79.8SiO2–8.4In2O3–3.9Y2O3–7.9TiO2 glass (mol%) | ML-r2SCAN+rVV10 (remark: a learned potential made the glass) | formation energy: -2.88 eV/atom
Y33C34H15N18 glass (density 2.603 g/cm³) | ML-r2SCAN+rVV10 (remark: a learned potential made the glass) | formation energy: -0.75 eV/atom
78.2SiO2–11.7P2O5–10.1GeO2 glass (mol%) | ML-r2SCAN+rVV10 (remark: a learned potential made the glass) | formation energy: -2.69 eV/atom
28.3In2O3–16.7P2O5–30.4SnO2–24.6ZnO glass (mol%) | ML-r2SCAN+rVV10 (remark: a learned potential made the glass) | formation energy: -1.99 eV/atom
glassy Y39Fe61 | ML-r²SCAN (remark: a learned potential made the glass) | formation energy: 0.13 eV/atom
amorphous P10Se90 | ML-r2SCAN+rVV10 (remark: a learned potential made the glass) | formation energy: 0.08 eV/atom
53.6ZnO–20.3Ga2O3–10.5In2O3–15.7SnO2 glass (mol%) | ML-r2SCAN+rVV10 (remark: a learned potential made the glass) | formation energy: -1.77 eV/atom
37.9P2O5–62.1TiO2 glass (mol%) | ML-r2SCAN+rVV10 (remark: a learned potential made the glass) | formation energy: -2.77 eV/atom
Ga0.75Al0.25O1.054N0.297 glass | ML-r2SCAN+rVV10 (remark: a learned potential made the glass) | formation energy: -1.94 eV/atom
70.7SiO2–19.8Li2O–9.6TiO2 glass (mol%) | ML-r2SCAN+rVV10 (remark: a learned potential made the glass) | formation energy: -2.89 eV/atom
Zr0.92Al0.08O1.354N0.404 glass | ML-r2SCAN+rVV10 (remark: a learned potential made the glass) | formation energy: -3.14 eV/atom
In23Zn21S56 glass | ML-r2SCAN+rVV10 (remark: a learned potential made the glass) | formation energy: -0.74 eV/atom
amorphous Si66Sn22Sb12 oxide | ML-r2SCAN+rVV10 (remark: a learned potential made the glass) | formation energy: -2.47 eV/atom
glassy Fe75Co15Hf10 | ML-r²SCAN (remark: a learned potential made the glass) | formation energy: 0.05 eV/atom
amorphous Bi56Zr44 oxide | ML-r2SCAN+rVV10 (remark: a learned potential made the glass) | formation energy: -2.44 eV/atom
amorphous Sb60In28Al12 oxide | ML-r2SCAN+rVV10 (remark: a learned potential made the glass) | formation energy: -1.78 eV/atom
Sn44Ga14Sb8Te34 glass | ML-r2SCAN+rVV10 (remark: a learned potential made the glass) | formation energy: -0.03 eV/atom
75.8HfO2–24.2P2O5 glass (mol%) | ML-r2SCAN+rVV10 (remark: a learned potential made the glass) | formation energy: -3.22 eV/atom
amorphous B82P10K8 oxide | ML-r2SCAN+rVV10 (remark: a learned potential made the glass) | formation energy: -2.52 eV/atom
amorphous Hf41Ta35Sc24 oxide | ML-r2SCAN+rVV10 (remark: a learned potential made the glass) | formation energy: -3.49 eV/atom
Si0.55Al0.3Hf0.15O0.442N0.939 glass | ML-r2SCAN+rVV10 (remark: a learned potential made the glass) | formation energy: -1.81 eV/atom
Zr25Sb13Se62 glass | ML-r2SCAN+rVV10 (remark: a learned potential made the glass) | formation energy: -0.93 eV/atom
glassy Ta67Hf22Si11 | ML-r²SCAN (remark: a learned potential made the glass) | formation energy: -0.01 eV/atom
glassy Ca71Ti17Cu12 | ML-r²SCAN (remark: a learned potential made the glass) | formation energy: 0.14 eV/atom